formula; space group; method; remark; result
W₁₃H₈Br₃CuN₂O; Pc; ML-r²SCAN+rVV10; -; bulk modulus 66 GPa
Y₄Ru₃Rh; Pmmm; ML-r2SCAN; -; bulk modulus 121 GPa
InGaAs (87.5% In)/In₀.₂₅Al₀.₇₅As₀.₄₃₇₅Sb₀.₅₆₂₅ interface on a (001) InP substrate; -; ML-HSE06+SOC; this method failed a lab check; electron barrier from the first layer into the second 1.14 eV
Ba₀.₅Pb₀.₅Ti₀.₅Ge₀.₅O₃/BaSn₀.₅Ge₀.₅O₃ interface on a (001) Sr₀.₅Pb₀.₅SnO₃ substrate; -; an ML model of a dielectric-dependent hybrid+SOC; this method failed a lab check; hole barrier from the first layer into the second 0.70 eV